Surrogate-model predictions

Formula, Theory, Remark, Work of interfacial separation [J/m2]
Im-3m Ta(110) on I4/mmm MoSi2(101), ML-predicted r²SCAN+rVV10, -, 4.56
Ti6O(10-10)/MgCN2(01-12) junction, ML-predicted r²SCAN+rVV10, this method failed a lab check: work of separation, 1.32
I4/mcm Hf2Si(101) on Cmcm SrSn(010), ML-predicted r²SCAN+rVV10, -, 1.26
Sc3InN(110)/InTe(100) junction, ML-predicted r²SCAN+rVV10, -, 1.91
CaSO4(001)/AlN(10-10) junction, ML-predicted r²SCAN+rVV10, -, 0.78
Sr2Nb5O9(001)/RbO(001) junction, ML-predicted r²SCAN+rVV10, this method failed a lab check: work of separation, 0.73
YCu5(11-21)/Mo3B2(110) junction, ML-predicted r²SCAN+rVV10, -, 4.03
W2C(010)/cubic SrZrO3(110) junction, ML-predicted r²SCAN+rVV10, this method failed a lab check: work of separation, 2.31
LaSeF(0001)/CaZn2P2(10-11) junction, ML-predicted r²SCAN+rVV10, -, 0.73
Hf(0001)/VIr3(100) junction, ML-predicted r²SCAN+rVV10, -, 6.4
Co2FeSi(100)/Zr3Te(110) junction, ML-predicted r²SCAN+rVV10, -, 4.85
Fd-3m Bi2Ru2O7(110) on Pm-3m BaNbO3(110), ML-predicted r²SCAN+rVV10, -, 2.4
ZrGe(001)/Zr5Ge3(10-10) junction, ML-predicted r²SCAN+rVV10, -, 3.04
K2PdCl6(111)/Sr3GaN3(0001) junction, ML-predicted r²SCAN+rVV10, -, 0.94
HfSi2(021)/tetragonal HfO2(100) junction, ML-predicted r²SCAN+rVV10, this method failed a lab check: work of separation, 1.1
RuO2(101)/MnGa(001) junction, ML-predicted r²SCAN+rVV10, -, 4.11